crystal; symmetry; system; method; remark; result
monoclinic O6 Rb1 V1 W1; Cc, No. 9; -; ML-DFT-HSE06; -; optical dielectric constant 4.27
amorphous Ge oxynitride with 20% N; -; -; an ML model of a learned potential; -; mass density 3.60 g/cc
Fm-3m CdF2(110) on P42/mnm ZnSb2O6(100); -; -; ML-r2SCAN+rVV10 with HSE06 band edges; -; VBO (film − the substrate) -1.53 eV
CsTiSi6Se11S; P-1; interstitial Se, in the growth that favours it most; ML-r2SCAN+rVV10 with HSE06 band edges; further charges may be stable; E_form (E_F at midgap) 0.90 eV